{"compound": "Ga₃Sn₅Ge₁₀Te₃", "space_group": "P2/m, monoclinic", "method": "ML-r2SCAN meta-GGA", "ε″ (interband, 1.5 eV)": 10}